Q: What does ML-r²SCAN shifted to the HSE06 gap give for monoclinic calcium hafnium fluoride CaHf<sub>2</sub>F<sub>10</sub> in C2/c?
A: The refractive index at long wavelengths is 1.451.

Q: What does ML-r²SCAN+rVV10 shifted to the HSE06 gap give for C10H18MnN2O8 in P21/c?
A: The refractive index at long wavelengths is 1.61.

Q: What does ML-r²SCAN+U shifted to the HSE06 gap give for tetragonal calcium iron fluoride Ca<sub>5</sub>Fe<sub>3</sub>F<sub>19</sub> in I4/m?
A: The refractive index at long wavelengths is 1.495.

Task: estimate the ML-r²SCAN+rVV10 shifted to the HSE06 gap result for triclinic C<sub>6</sub>H<sub>5</sub>P<sub>2</sub>Cl in P-1.
Answer: refractive index at long wavelengths 1.97